Within ML-HSE06, GaLa₃MnSe₇ (415̄0) (P6₃) (from the bulk band edges) is found to have an IP of 5.61 eV. The (112) surface of GaInSb2 (P-4m2) (from the bulk band edges) was studied in ML-r2SCAN+rVV10, where its IP equals 4.63 eV. Within ML-HSE06, CCdN₂ (310) (I4̄2d) (from the bulk band edges) is found to have an IP of 6.64 eV. Within ML-HSE06, the (10-10) surface of LaSiBO5 (P31) (from the bulk band edges) is found to have an IP of 8.12 eV. ordered Sn₀.₅Si₀.₅O₂ (110) (P4̄2₁m) (from the bulk band edges) was studied in ML-HSE06, where its IP equals 9.07 eV. Ca₄O₉V₂ (101̄0) (P3̄c1) (from the bulk band edges) was studied in ML-r²SCAN, where its IP equals 3.84 eV. The (001) surface of Ba3ZnO4 (Pnma) (from the bulk band edges) was studied in ML-r²SCAN, where its IP equals 3.24 eV. Within ML-r²SCAN, the (010) surface of Gd2Ga4Se9 (P-1) (from the bulk band edges) is found to have an IP of 5.89 eV. AcLiSe₂ (101̄1) (R3̄m) (from the bulk band edges) was studied in ML-HSE06, where its IP equals 5.58 eV. ordered Sr₀.₅Ca₀.₅HgO₂ (011̄5) (R3̄m) (from the bulk band edges) was studied in ML-r²SCAN, where its IP equals 5.31 eV. CaMn₂Sb₂ (202̄1) (P3̄m1) (from the bulk band edges) was studied in ML-r2SCAN+rVV10, where its IP equals 3.93 eV. Within ML-r²SCAN, Al₄O₁₅Sr₆Y₂ (100) (P2/c) (from the bulk band edges) is found to have an IP of 5.40 eV. Within ML-r2SCAN+rVV10, the (001) surface of BaGeS3 (C2221) (from the bulk band edges) is found to have an IP of 5.26 eV. Within ML-r²SCAN, the (11-2) surface of SrSn(PO4)2 (C2/m) (from the bulk band edges) is found to have an IP of 8.12 eV. Within ML-HSE06, the (10-10) surface of Bi(CO3)F (P-62m) (from the bulk band edges) is found to have an IP of 7.83 eV. CuO₃Si (101̄1) (R3̄) (from the bulk band edges) was studied in ML-HSE06, where its IP equals 7.85 eV.